formula & symmetry & system & functional & remark & result \\
\hline
Pd2 Sn1 Yb1 & #225 & - & ML-r2SCAN & - & ħω_p 4.21 eV \\
cubic Rb$_{2}$Se (111)/rhombohedral NaInS$_{2}$ (10-11) interface & - & - & ML-r²SCAN+rVV10 with HSE06 band edges & - & valence band discontinuity ΔE$_{v}$ (positive if higher in Rb$_{2}$Se) 1.54 eV \\
As3 Au1 Ca2 Zn2 & #194 & - & ML-r2SCAN & - & formation energy from the elements -0.85 eV atom⁻¹ \\
ZrIr$_{3}$ on top of diamond (110) & - & - & ML-r²SCAN with HSE06 band edges & this method failed a lab check & n-type Schottky barrier 4.29 eV \\
F-43m ZnSe(110) on Pmc21 AlGaN2(100) [wurtzite (11-20)] & - & - & ML-r²SCAN+rVV10 & this method failed a lab check & work of separation per unit area 0.82 J m⁻² \\
Hf2 Mn1 Nb2 Ta1 Te9 & #11 & - & ML-r²SCAN+rVV10 & - & formation energy from the elements -0.65 eV atom⁻¹ \\
Al2 O6 Sc1 Y1 & #34 & temperature: 300 & ML-r2SCAN & - & isotope-pure κ$_{ph}$ at T = 300 K, averaged over directions (BTE, r2SCAN) 7.3 W/(m K) \\
1L-SnS$_{2}$/In (101) & - & - & ML-r²SCAN+rVV10 & - & unrelaxed work of separation W$_{sep}$ 0.61 J m⁻² \\
Ba1 O7 W2 & #15 & - & ML-r2SCAN & - & m$_{h}$* 3.9 m0 \\
ordered GaSb$_{0.2}$As$_{0.6}$P$_{0.2}$ & #1 & - & ML-r²SCAN+rVV10 & - & formation energy from the elements -0.38 eV atom⁻¹ \\
β-(Al$_{0.75}$In$_{0.25}$)$_{2}$O$_{3}$/β-(Al$_{0.25}$Ga$_{0.75}$)$_{2}$O$_{3}$, pseudomorphic on β-Al$_{0.25}$Ga$_{1.75}$O$_{3}$(−201) & - & - & an ML model of a dielectric-dependent hybrid+SOC & this method failed a lab check & conduction band discontinuity ΔE$_{c}$ (positive if higher in β-Al$_{0.5}$Ga$_{1.5}$O$_{3}$) -0.62 eV \\
B3 Co1 Fe3(0 1 0) & #62 & - & ML-RPBE & - & DFT-RPBE adsorption energy E$_{ads}$ of H -0.36 eV \\
hexagonal Sr (10-11)/fcc Pd (100), fit 2 & - & - & ML-r²SCAN+rVV10 & this method failed a lab check & work of separation per unit area 3.05 J m⁻² \\
BaCaRhSb2 & I-4m2 & - & ML-r²SCAN+rVV10 & - & formation energy from the elements -0.91 eV atom⁻¹ \\
Al2 Ba1 Ni2 Re9 W3 & #166 & - & ML-r2SCAN & - & predicted VBM–CBM gap 0.00 eV \\
Er2 Hf1 S5 & #62 & Mg on the Er site (Mg$_\text{Er}$) & ML-r²SCAN with HSE06 band edges & further charges may be stable; 4f levels left out & E(-/0) - E$_{VBM}$ 0.15 eV \\
trigonal La$_{2}$O$_{3}$ (01-11)/cubic Si (111) interface, fit 2 & - & - & ML-r²SCAN+rVV10 with HSE06 band edges & - & valence band discontinuity ΔE$_{v}$ (positive if higher in La$_{2}$O$_{3}$) -3.05 eV \\
Ac1 Sb3 Se6(0 0 1) & #11 & - & ML-RPBE & - & DFT-RPBE adsorption energy E$_{ads}$ of H 0.89 eV \\
S5 Sc2 Sn1 & #12 & - & ML-r2SCAN & - & r2SCAN-calculated ε$_{inf}$ 6.98 \\
Bi2 Cs3 Nb1 O12 V2 & #1 & - & ML-r2SCAN & - & formation energy from the elements -2.29 eV atom⁻¹ \\
a-As$_{0.56}$Te$_{0.44}$ & - & - & ML-HSE06 & a learned potential made the glass & predicted band gap E$_{g}$ excluding band-tail states 1.37 eV \\
Ba1 In1 Ir1 Pt1 Tl1(1 1 1) & #129 & - & ML-r2SCAN & - & E$_{surf}$ 0.82 J m⁻² \\
As1 Au1 O4 & #15 & - & ML-r2SCAN & without LO-TO splitting & ω$_{max}$(Γ) 851 cm-1 \\
Ge2 Pd1 & #58 & - & ML-r2SCAN & - & electrical resistivity at 300 K 25.1 μΩ cm \\